Predictions of a model fitted to DFT (not simulated directly).

* SbO(AsO4) (P2_12_12_1, #19), Cl incorporated on the O sublattice, defect formation energy minimized over growth conditions: ML-r2SCAN with HSE06 band edges (remark: further charges may be stable) formation energy with Fermi level at valence band top (charge -1) 5.5 eV
* BaMn2Be4As3P7 (P-3m1): ML-DFT (r2SCAN) magnon bandwidth 212 meV